Output of a DFT surrogate (not first-principles results):

Compound; Space group; Theory; Result
ScPd6Al; P4/mmm; ML-r²SCAN; ΔH_f -0.7 eV/atom
FKMoO3; P21/m; ML-r²SCAN; effective hole mass 8 m0